Surrogate-model predictions

{"compound": "diamond", "system": "one C atom in an interstitial position adjacent to a single Cl interstitial", "method": "ML-estimated HSE06", "binding energy of the 0 complex [eV]": 4.43}
{"compound": "zinc-blende CdTe", "system": "Si_Te–V_Te pair with charge +2", "method": "ML-estimated r2SCAN", "migration barrier [eV]": 1.06}
{"compound": "TiSi2", "system": "interstitial F atom, C54", "method": "ML-r2SCAN", "migration barrier [eV]": 0.83}
{"compound": "polar orthorhombic HfO2", "system": "Re on Hf's site next to Sr on Hf's site", "method": "surrogate HSE06", "remark": "shallow levels aren't counted", "ε(-4/-5) above the valence band maximum [eV]": 5.52}
{"compound": "HfSiO4", "space_group": "I4_1/amd, #141", "system": "interstitial vanadium diffusion, zircon-type, 1+ charge state", "method": "ML-estimated HSE06", "migration barrier [eV]": 0.84}
{"compound": "ZnS", "system": "+2 state of interstitial Pd, zinc-blende", "method": "ML-predicted HSE06", "kinetic barrier to long-range diffusion [eV]": 0.72}
{"compound": "Al2O3", "space_group": "C2/m", "system": "C(i)(0), θ-phase", "method": "ML-predicted HSE06", "long-range migration barrier [eV]": 1.54}
{"compound": "ZnTe", "system": "interstitial Ti, q = +3, zinc-blende", "method": "estimated HSE06", "migration barrier [eV]": 1.46}
{"compound": "zinc-blende GaSb", "system": "Fe_Ga-Zn_Ga pair", "method": "ML-estimated HSE06", "remark": "shallow levels aren't counted", "ε(-1/-2) above the valence band maximum [eV]": 0.19}
{"compound": "CaF2", "space_group": "Fm-3m", "system": "Sn migration by the interstitial mechanism, fluorite-type, charge 0", "method": "ML-predicted HSE06", "migration energy [eV]": 0.8}
{"compound": "anatase (TiO2)", "system": "K_i interstitial beside tantalum substituting for titanium", "method": "ML-HSE06", "binding energy, neutral complex from neutral partners [eV]": -0.13}
{"compound": "wurtzite ZnO", "system": "Se_O bound to a nearest-neighbour O vacancy with charge +2", "method": "estimated r2SCAN", "kinetic barrier to long-range diffusion [eV]": 1.77}
{"compound": "LaAlO3", "system": "Co(i) in the +2 charge state, rhombohedral", "method": "surrogate r2SCAN", "migration barrier [eV]": 2.32}
{"compound": "β-Si3N4", "system": "Li substituting for Si with Zr at a site normally held by Si as its nearest neighbour", "method": "ML-predicted HSE06", "remark": "shallow levels aren't counted", "transition level above valence band (+1/0) [eV]": 0.33}
{"compound": "Si2N2O", "space_group": "Cmc21", "system": "Pt migration by the interstitial mechanism, orthorhombic, charge +2", "method": "surrogate HSE06", "diffusion barrier [eV]": 0.99}
{"compound": "rock-salt TiC", "system": "interstitial F atom", "method": "ML-r2SCAN", "migration barrier [eV]": 2.53}
{"compound": "tetragonal SrTiO3", "system": "C on O's site next to Si on Ti's site", "method": "surrogate HSE06", "charge-neutral pair binding energy [eV]": 0.45}
{"compound": "monoclinic ZrO2", "system": "Sr substituting for Zr next to the Ag-on-Zr substitution", "method": "ML-HSE06", "remark": "shallow levels aren't counted", "-1/-2 level below the conduction band minimum [eV]": 3.59}
{"compound": "cubic BN", "system": "complex of Ca on the B site and a vanadium interstitial", "method": "ML-HSE06", "remark": "shallow levels aren't counted", "donor ionization energy (+/0) [eV]": 1.97}
{"compound": "WSe2", "system": "diffusing Ta interstitials [+1], bulk 2H", "method": "ML-predicted r2SCAN", "rate-limiting migration barrier [eV]": 1.72}
{"compound": "bixbyite In2O3", "space_group": "Ia-3", "system": "Be at a site normally held by In and substitutional Be on the In site side by side", "method": "surrogate HSE06", "remark": "shallow levels aren't counted", "ε(-1/-2) referenced to the valence band edge [eV]": 1.81}
{"compound": "zinc-blende BAs", "system": "Ag replacing a B atom paired with F at an As site", "method": "ML-predicted HSE06", "binding energy (positive if they attract) (between neutral defects) [eV]": 3.42}
{"compound": "SiGe, ordered as zinc blende (the real alloy is random)", "system": "As_Ge substitutional defect and substitutional P on the Ge site on neighbouring sites", "method": "estimated HSE06", "remark": "shallow levels aren't counted", "+2/+1 level relative to the VBM [eV]": 0.86}
{"compound": "bixbyite Y2O3", "system": "Zn at a site normally held by Y directly beside Mo occupying one Y site", "method": "ML-estimated HSE06", "binding energy (Fermi level at the conduction band's bottom) [eV]": -0.38}